HgInPSe (P1), neutral vacancy on the Se sublattice (V_Se), Se-rich | ML-r2SCAN+rVV10 | defect formation enthalpy ΔH_f 1.81 eV
MnTlCu₂Te₅ (Imm2), neutral vacancy on the Te sublattice (V_Te), Te-rich | ML-r2SCAN+rVV10 | defect formation enthalpy ΔH_f 0.89 eV
RbSbO₃ (Pm3̄m), neutral vacancy on the O sublattice (V_O), O-rich | ML-r2SCAN meta-GGA | defect formation enthalpy ΔH_f 2.32 eV
LuVSe₂ (P4/mmm), neutral vacancy on the Se sublattice (v_Se), Se-rich | ML-r2SCAN meta-GGA | defect formation enthalpy ΔH_f 4.15 eV